Surrogate-model predictions

Task: estimate the ML-predicted r²SCAN+rVV10 result for a film of CuAl2(211) [I4/mcm] on HgPo(110) [Fm-3m].
Answer: interfacial work of separation 1.38 J/m^2

Q: What does ML-predicted r²SCAN+rVV10 give for a film of Zr(10-10) [P63/mmc] on Pt(100) [Fm-3m]?
A: The interfacial work of separation is 6.32 J/m^2.